Machine-learning estimates for possibly hypothetical materials:

Calculations on BaRh2GeAs (I4mm) with ML-r²SCAN yield an intraband plasma frequency of 3.44 eV. Calculations on the (1 1 2) SrHAt surface (P4/nmm) with ML-r²SCAN yield an E_vac − E_VBM of 5.29 eV. With ML-r²SCAN, we obtain for amorphous Si71Mg16Sr13 oxide (remark: a learned potential made the glass) a predicted E_gap (incl. tail states) of 4.41 eV. With ML-r²SCAN+rVV10 with HSE06 band edges, we obtain for the CuAu(101)/rock salt-type MgO(110) interface an n-type barrier height of 3.45 eV. Calculations on Si0.3125Ge0.6875/Si0.09375Ge0.90625 on Si0.5Ge0.5(001) with ML-HSE06 with spin–orbit coupling (remark: this method failed a lab check) yield a valence band offset of Si0.3125Ge0.6875 with respect to Si0.09375Ge0.90625 of -0.23 eV. Calculations on Nb in Al at 450 K with ML-r²SCAN yield a free energy of grain boundary segregation of -0.39 eV. Calculations on Na3Ce2YS6 (C2/m) (at 300 K) with ML-r²SCAN yield a κ_L (isotopically pure) of 2.99 W/(m K). With ML-r²SCAN, we obtain for amorphous SiO2/HfO2 with a mixed-oxide dipole layer (75% Ce, 25% Ca) (remark: a learned potential made the glass; this method failed a lab check; the HfO2 is largely crystalline) a change in threshold voltage of -0.546 V. With ML-r²SCAN, we obtain for NaSrDyTeF10 (P2_1) a hole effective mass m_h* of 10.9 m_e. With ML-r²SCAN+rVV10 with HSE06 band edges, we obtain for Zn(0001)/monolayer InSe (remark: this method failed a lab check) an n-type barrier height of 0.21 eV. Calculations on BeTe(100)/IrGe(101) with ML-r²SCAN+rVV10 (remark: this method failed a lab check) yield a W_sep of 1.72 J m-2. Calculations on BaTiO3/PbTiO3 on a (001) K0.5Na0.5NbO3 substrate with an ML model of a dielectric-dependent hybrid with spin–orbit coupling (remark: this method failed a lab check) yield a valence band offset of BaTiO3 with respect to PbTiO3 of -0.91 eV.